Task: estimate the ML-r2SCAN+U result for the nickel gold oxide NiAu2O4 (#139).
Answer: G-modulus 38 GPa

Task: estimate the ML-r2SCAN meta-GGA result for the rubidium silver fluoride Rb3AgF4 (#31).
Answer: G-modulus 9 GPa